Machine-learning estimates, not calculations

α-quartz GeO2 [P3121], Co(i)–C(i) complex by ML-estimated DFT-HSE06 => pairing energy for Fermi level at the host's own trapped hole's level (positive = bound) -2.12 eV
wurtzite ZnO, Cl(O)–Be(Zn) complex by estimated DFT-HSE06 => pairing energy for neutral defects (positive = bound) 0.41 eV
β-Ga2O3 [C2/m], Mo(Ga)–Al(Ga) complex by ML-predicted DFT-HSE06 => pairing energy for (Al(Ga)–Mo(Ga)) (q = +3) from Al(Ga) (q = 0) + Mo(Ga) (q = +3) (positive = bound) -0.08 eV
diamond cubic Si, Fe(i)–As(Si) complex by estimated DFT-HSE06 => pairing energy for neutral defects (positive = bound) 0.09 eV
ordered Hf0.5Zr0.5O2 [Pc], Zr(Hf)–Ag(Zr) complex, long-range-ordered alloy by estimated DFT-HSE06 => pairing energy for (Ag(Zr)–Zr(Hf)) (q = -3) from Ag(Zr) (q = -3) + Zr(Hf) (q = 0) (positive = bound) 0.2 eV
monoclinic HfO2, C(Hf)–Be(Hf) complex by ML-DFT-HSE06 => pairing energy for neutral defects (positive = bound) 1.53 eV
4H-SiC, Ge(Si)–Ag(Si) complex by ML-estimated DFT-HSE06 => pairing energy for (Ag(Si)–Ge(Si)) (q = +1) from Ag(Si) (q = +1) + Ge(Si) (q = 0) (positive = bound) -0.09 eV
wurtzite AlN, Li(Al)–La(Al) complex by ML-estimated DFT-HSE06 => pairing energy for Fermi energy at the conduction band edge (positive = bound) 0.27 eV
α-GaN, I(N)–Fe(Ga) complex by ML-DFT-HSE06 => pairing energy for neutral defects (positive = bound) 1.65 eV
h-BN, Ni(i)–Zr(B) complex by ML-DFT-HSE06 => pairing energy for (Zr(B)–Ni(i)) (q = -1) from Zr(B) (q = -1) + Ni(i) (q = 0) (positive = bound) 2.05 eV
2H-WS2 [P63/mmc], Li(i)–H(i) complex by estimated DFT-HSE06 => pairing energy for (H(i)–Li(i)) (q = 0) from H(i) (q = -1) + Li(i) (q = +1) (positive = bound) 1.11 eV
2H-MoS2 [P63/mmc], Mn on Mo's site next to Ti on Mo's site by ML-predicted DFT-HSE06 => pairing energy for (Mn(Mo)–Ti(Mo)) (q = -1) from Mn(Mo) (q = 0) + Ti(Mo) (q = -1) (positive = bound) 0.63 eV
bixbyite In2O3 [Ia-3], C on O's site next to Cl on O's site by ML-predicted DFT-HSE06 => pairing energy for (C(O)–Cl(O)) (q = +5) from C(O) (q = +4) + Cl(O) (q = +1) (positive = bound) -1.08 eV
α-Al2O3 [R-3c], Ti on Al's site next to interstitial Mn by surrogate DFT-HSE06 => pairing energy for (Ti(Al)–Mn(i)) (q = +3) from Ti(Al) (q = +1) + Mn(i) (q = +2) (positive = bound) -0.74 eV
monoclinic ZrO2, Cu(i)–V(Zr) complex by ML-estimated DFT-HSE06 => pairing energy for (V(Zr)–Cu(i)) (q = -1) from V(Zr) (q = -3) + Cu(i) (q = +2) (positive = bound) 3.99 eV
rutile SnO2 [P42/mnm], S(O)–B(Sn) complex by ML-estimated DFT-HSE06 => pairing energy for (B(Sn)–S(O)) (q = +1) from B(Sn) (q = -1) + S(O) (q = +2) (positive = bound) 2.54 eV
C [Fd-3m], Mg on C's site next to W on C's site by estimated DFT-HSE06 => pairing energy for Fermi energy at the conduction band edge (positive = bound) 1.95 eV
diamond-cubic Ge, Co(Ge)–B(Ge) complex by ML-predicted DFT-HSE06 => pairing energy for neutral defects (positive = bound) 0.08 eV
cubic GaAs, N(As)–Li(Ga) complex by ML-predicted DFT-HSE06 => pairing energy for Fermi energy at mid-gap (positive = bound) 0.67 eV
alpha-quartz SiO2 [P3221], Li(i)–Sb(Si) complex by estimated DFT-HSE06 => pairing energy for (Sb(Si)–Li(i)) (q = -2) from Sb(Si) (q = -1) + Li(i) (q = -1) (positive = bound) 1.03 eV
ceria (CeO2), Cu(i)–Mg(Ce) complex by estimated DFT-HSE06 => pairing energy for (Mg(Ce)–Cu(i)) (q = +2) from Mg(Ce) (q = 0) + Cu(i) (q = +2) (positive = bound) 1.13 eV
rhombohedral LaAlO3 [R-3c], Ge on Al's site next to Re on Al's site by estimated DFT-HSE06 => pairing energy for neutral defects (positive = bound) 0.51 eV
Si2N2O [Cmc21], O on N's site next to Sb on Si's site by ML-estimated DFT-HSE06 => pairing energy for (O(N)–Sb(Si)) (q = 0) from O(N) (q = +1) + Sb(Si) (q = -1) (positive = bound) 2.89 eV
rutile TiO2, O(Ti)–Li(Ti) complex by ML-DFT-HSE06 => pairing energy for (Li(Ti)–O(Ti)) (q = -4) from Li(Ti) (q = -3) + O(Ti) (q = -1) (positive = bound) 0.26 eV